Machine-learning estimates, not calculations

At the ML-HSE06 level, the nearest-neighbour configuration of substitutional Mg on the B site and Fe substituting for B in bulk hexagonal BN (remark: shallow levels aren't counted) shows a transition level for +1/0 relative to the VBM of 1.12 eV.
According to estimated HSE06, substitutional Re on the Si sublattice paired with a N vacancy in β-Si3N4 in P63/m (remark: shallow levels aren't counted) has a transition level below conduction band (-2/-3) of 0.44 eV.
At the ML-HSE06 level, a complex of a hafnium atom occupying a silicon site and interstitial carbon in low quartz (SiO2) (remark: shallow levels aren't counted) shows a transition level above valence band (+2/+1) of 2.09 eV.
According to ML-HSE06, Sb on Si's site next to Si on Hf's site in zircon-type HfSiO4 has a stabilization energy of the pair in Sb_Si(+1) + Si_Hf(+1) → Sb_Si–Si_Hf(+2) of 0.29 eV.
According to surrogate r2SCAN, Sb_i in charge state +3 in AlAs (zinc-blende) has a long-range migration barrier of 1.67 eV.
At the ML-estimated HSE06 level, the Se_O-Ti_Hf pair in polar orthorhombic HfO2 (remark: shallow levels aren't counted) shows a transition level above valence band (-1/-2) of 5.16 eV.
At the ML-estimated HSE06 level, an extra, interstitial Li atom beside a Co interstitial in zinc-blende GaAs shows a reaction energy gain for Co_i(+1) + Li_i(+1) + 2 e⁻ → Co_i–Li_i(0) of -0.05 eV.
At the ML-HSE06 level, a complex of arsenic substituting for aluminum and chlorine at an oxygen site in α-Al2O3 in R-3c (remark: shallow levels aren't counted) shows a CBM-referenced depth of ε(+1/-1) of 2.72 eV.